Surrogate-model predictions

| formula | system | functional | binding energy (positive if they attract) (v_Si(-1) + Co_i(+1) → v_Si–Co_i(0)) [eV] |
|---|---|---|---|
| 4H-SiC | Si vacancy adjacent to a Co interstitial defect (V_Si–Coᵢ) | ML-predicted hybrid DFT (HSE06) | 3.42 |